Neural-network predictions (not calculations):

ML-HSE06 hybrid DFT run on Zn2SnSiP4 [Pc, #7] finished: estimated E_gap = 1.92 eV
ML-HSE06 hybrid DFT run on Ca3La6Sc3SiRu3C12 [P1, #1] finished: estimated E_gap = 0.00 eV
ML-HSE06 hybrid DFT run on Sr11Ta3O18 [C2/c, #15] finished: estimated E_gap = 0.46 eV
ML-HSE06 hybrid DFT run on Na2AgPS4 [I-4, #82] finished: estimated E_gap = 3.38 eV